Properties predicted by machine learning for materials that may not exist (not calculations)

ML-r2SCAN meta-GGA predicts that the Pt$_3$Ga/a-HfO$_2$ interface (remark: a learned potential made the glass) has a unrelaxed work of separation of 1.44 J/m².

ML-r2SCAN meta-GGA predicts that PdMo on amorphous ZrO2 (remark: a learned potential made the glass) has a unrelaxed work of separation of 1.84 J/m².

ML-r2SCAN meta-GGA gives the V$_3$Ti/a-HfO$_2$ interface (remark: a learned potential made the glass) a unrelaxed work of separation of 3.82 J/m².

ML-r2SCAN meta-GGA predicts that the largely disordered Ni$_3$Hf/a-Al$_2$O$_3$ interface, with 4.5 interfacial O atoms per nm² (remark: a learned potential made the glass) has a unrelaxed work of separation of 3.30 J/m².

ML-r2SCAN meta-GGA gives the CdW/a-HfO$_2$ interface, with 7 interfacial O atoms per nm² (remark: a learned potential made the glass) a unrelaxed work of separation of 2.60 J/m².

ML-r2SCAN meta-GGA predicts that crystalline SbTi on amorphous HfSiO4 (remark: a learned potential made the glass) has a unrelaxed work of separation of 0.76 J/m².

ML-r2SCAN meta-GGA predicts that the NbCa/a-Al$_2$O$_3$ interface (remark: a learned potential made the glass) has a unrelaxed work of separation of 2.62 J/m².

ML-r2SCAN meta-GGA predicts that the SbZr/a-Al$_2$O$_3$ interface (remark: a learned potential made the glass) has a unrelaxed work of separation of 0.89 J/m².

ML-r2SCAN meta-GGA predicts that the crystalline Ag$_3$Cu/a-HfSiO$_4$ interface (remark: a learned potential made the glass) has a unrelaxed work of separation of 0.32 J/m².

ML-r2SCAN meta-GGA gives the La/a-ZrO$_2$ interface (remark: a learned potential made the glass) a unrelaxed work of separation of 3.85 J/m².

ML-r2SCAN meta-GGA gives the crystalline TaN/a-HfSiO$_4$ interface (remark: a learned potential made the glass) a unrelaxed work of separation of 0.75 J/m².

ML-r2SCAN meta-GGA predicts that the largely disordered AlNi/a-Al$_2$O$_3$ interface (remark: a learned potential made the glass) has a unrelaxed work of separation of 2.03 J/m².